Machine-learning estimates for materials that may not exist

ML-r2SCAN with HSE06 band edges run on TiGe2 on AlGaN2(000-1) (remark: this method failed a lab check) finished: electron barrier = 1.7 eV
ML-DFT-r2SCAN run on H impurity in Ag at T = 900 K finished: free energy of segregation to grain boundaries = 0.0 eV
ML-r2SCAN+rVV10 run on monolayer WSi2N4 on Mo(100) finished: unrelaxed work of separation = 1.0 J/m²
ML-r2SCAN+rVV10 with HSE06 band edges run on Ta₃N₅(110)/NaMgF₃(001) junction, lattice match 3 finished: valence offset (film less substrate) = 5.0 eV
ML-r2SCAN+rVV10 with HSE06 band edges run on KF(100)/La₂Hf₂O₇(110) junction finished: valence offset (film less substrate) = -2.2 eV
ML-r2SCAN with HSE06 band edges run on triclinic Ag₂PO₂(AsO₄) in P1̄, #2, O interstitial (remark: further charges may be stable) finished: transition level above valence band (+1/0) = 0.7 eV
ML-DFT-r2SCAN run on Y3Be on amorphous ZrO2 (remark: a learned potential made the glass; this method failed a lab check) finished: effective work function = 3.6 eV
ML-DFT-r2SCAN run on tetragonal Sc₅Al₃InSn₄Au in P4̄m2, #115 finished: plasma frequency = 3.3 eV
an ML model of the study of adsorption in HSE06 (starting from r2SCAN's structures) run on monoclinic Y₂CuIn₃ in Cm, #8, (010) facet finished: adsorption energy of O by HSE06 = -2.4 eV
ML-r2SCAN+rVV10 run on non-crystalline 58.7Al₂O₃-24.8La₂O₃-16.5ZrO₂ (mol%) (remark: a learned potential made the glass) finished: formation energy = -3.4 eV/atom
ML-DFT-r2SCAN run on rhombohedral Sr₃Rh₇Al₂ in R3̄m, #166, neutral Sr vacancy, Sr-rich finished: defect formation energy = 2.7 eV
ML-DFT-r2SCAN run on tetragonal SbSr₄ in I4/mmm, #139 finished: resistivity at 300 K = 38 μΩ cm
ML-RPBE run on Ti3MnCP2 in Fd-3m, (111) surface finished: adsorption energy of H by RPBE = -1.0 eV
ML-r2SCAN+rVV10 run on tetragonal Tl₄In₂Pd₂Rh₃ in P4/mmm, #123 finished: bulk modulus = 103 GPa
ML-r2SCAN+rVV10 run on TaOsTe₄ (2L) (remark: this method failed a lab check) finished: work of separation = 0.36 J/m²
ML-DFT-r2SCAN run on hexagonal Hf₂Ta₂C₂AsP in P6₃mc, #186 finished: plasma frequency = 3.0 eV
ML-DFT-r2SCAN run on Al₂O₃–crystalline W₃Ta interface, with 2 O/nm² at the interface (remark: a learned potential made the glass) finished: unrelaxed work of separation = 2.3 J/m²
ML-DFT-r2SCAN run on cubic Gd in Im3̄m, #229, dilute Al dopant finished: heat of solution from its element = -0.6 eV
ML-r2SCAN+rVV10 run on monoclinic Sc₅GaC₄ in P2/m, #10, neutral C vacancy, C-rich finished: defect formation energy = 0.4 eV
ML-HSE06 with spin–orbit coupling run on In₀.₁₂₅Al₀.₈₇₅P₀.₆₈₇₅Sb₀.₃₁₂₅/InₓGa₁₋ₓP (x = 0.5), (001) orientation, at the in-plane lattice constant of GaAs (remark: this method failed a lab check) finished: electron barrier from the first layer into the second = 0.1 eV
ML-DFT-r2SCAN run on CoZn13 on Si(001), with segregated Sb finished: interface energy = 0.9 J/m²
ML-r2SCAN+rVV10 with HSE06 band edges run on WO₃(010) covered by Pb(001) finished: electron barrier = 0.1 eV
ML-DFT (LDA) run on Mg2ScS3 in P-3m1, (10-12) surface finished: surface energy = 0.7 J/m²
ML-DFT-r2SCAN run on fcc Rh, dilute Ga dopant finished: heat of solution from its element = -1.2 eV